Formula & Symmetry & Case & Method & Remark & Formation energy at the VBM for charge state 0 [eV] \\
\hline
BeTe & P6$_{3}$mc & beryllium-site aluminum, in the growth that favours it most & ML-r2SCAN with HSE06 band edges & further charges may be stable & 1.94 \\
Zn$_{3}$Fe$_{8}$CuO$_{16}$ & P-6 & copper-site magnesium, in the growth that favours it most & ML-r2SCAN with HSE06 band edges & further charges may be stable & 1.23 \\
AgInS2 & I-42d & interstitial H, in the growth that favours it most & ML-r2SCAN with HSE06 band edges & further charges may be stable & 1.73 \\
Cd$_{2}$Cr$_{3}$IrS$_{8}$ & P4$_{3}$32 & sulfur-site fluorine, in the growth that favours it most & ML-r2SCAN with HSE06 band edges & further charges may be stable & 1.80 \\
Mg$_{5}$TeSe$_{3}$S & R3m & sulfur-site vacancy, in the growth that favours it most & ML-r2SCAN with HSE06 band edges & further charges may be stable & 1.49 \\
CsGaSb2 & P4_2/mnm & vanadium substituting for gallium, in the growth that favours it most & ML-r2SCAN+rVV10 with HSE06 band edges & further charges may be stable & 1.03 \\
CaZn$_{2}$(AsO$_{4}$)$_{2}$ & P2$_{1}$/c & calcium-site lithium, in the growth that favours it most & ML-r2SCAN with HSE06 band edges & further charges may be stable & 2.37 \\
Cd$_{2}$SiGeN$_{4}$ & P2$_{1}$/c & nitrogen interstitial, in the growth that favours it most & ML-r2SCAN with HSE06 band edges & further charges may be stable & 4.49 \\
CsAgTe & P4/nmm & silver-on-cesium antisite defect, in the growth that favours it most & ML-r2SCAN+rVV10 with HSE06 band edges & further charges may be stable & 1.06 \\
KHfSe$_{2}$F & P2$_{1}$/m & hafnium-site indium, in the growth that favours it most & ML-r2SCAN with HSE06 band edges & further charges may be stable & 1.25 \\
PbSe$_{2}$ & Pa-3 & hydrogen at an interstitial site, in the growth that favours it most & ML-r2SCAN+rVV10 with HSE06 band edges & further charges may be stable & 0.96 \\
TlPrS2 & R-3m & Y on Pr's site, in the growth that favours it most & ML-r2SCAN+rVV10 with HSE06 band edges & further charges may be stable & 0.02 \\
Cd$_{3}$BeTe$_{4}$ & I-42m & tellurium-site bromine, in the growth that favours it most & ML-r2SCAN+rVV10 with HSE06 band edges & further charges may be stable & 1.63 \\
CsHf2(PO4)3 & R-3c & Hf on Cs's site, in the growth that favours it most & ML-r2SCAN with HSE06 band edges & further charges may be stable & 6.06 \\
ordered Hf$_{0.75}$Ti$_{0.25}$O$_{2}$ & P3$_{1}$21 & hafnium-site manganese, in the growth that favours it most & ML-r2SCAN with HSE06 band edges & further charges may be stable & 1.24 \\
Zn$_{2}$Si$_{2}$Sb$_{3}$P & C2 & antimony-on-phosphorus antisite defect, in the growth that favours it most & ML-r2SCAN with HSE06 band edges & further charges may be stable & -0.01 \\